Values estimated by a neural network for materials that may not exist:

formula & space group & theory & valence-band hole effective mass [mₑ] \\
\hline
Li3Sr3GaP4 & P63mc & ML-r2SCAN+rVV10 & 0.54 \\